{"compound": "a-SiO2/a-HfO2 heterostructure with a ternary oxide interlayer of 75 cation% Gd and 25 cation% Nb", "method": "ML-r2SCAN meta-GGA", "remark": "a learned potential made the glass; this method failed a lab check; the HfO2 is largely crystalline", "threshold shift [V]": -0.30}
{"compound": "non-crystalline 71SiO2–22MgO–7TiO2 (mol%)", "method": "ML-r2SCAN meta-GGA", "remark": "a learned potential made the glass", "estimated gap with tail states [eV]": 3.2}
{"compound": "non-crystalline Al0.73Si0.27O1.272N0.242", "method": "ML-r2SCAN meta-GGA", "remark": "a learned potential made the glass", "static dielectric constant": 8}
{"compound": "amorphous Fe64H30N3Ta3 at 2.205 g/cm³", "method": "ML-r2SCAN meta-GGA", "remark": "a learned potential made the glass", "static dielectric constant": 13}
{"compound": "non-crystalline 49.6Al2O3–42.5GeO2–7.9Y2O3 (mol%)", "method": "ML-r2SCAN+rVV10", "remark": "a learned potential made the glass", "formation energy [eV/atom]": -2.8}
{"compound": "interface of ZnS0.5Te0.5 with Al0.5625Ga0.4375As, pseudomorphic on GaAs(001)", "method": "ML-HSE06+SOC", "remark": "this method failed a lab check", "hole barrier from the first layer into the second [eV]": -0.1}
{"compound": "Sr3PbSe2S2", "space_group": "P4/mmm", "method": "ML-HSE06 hybrid DFT", "estimated band gap [eV]": 1.6}
{"compound": "interface of GaAs0.0625Sb0.9375 with InP, pseudomorphic on GaAs0.5625Sb0.4375(001)", "method": "ML-HSE06+SOC", "remark": "this method failed a lab check", "hole barrier from the first layer into the second [eV]": 1.2}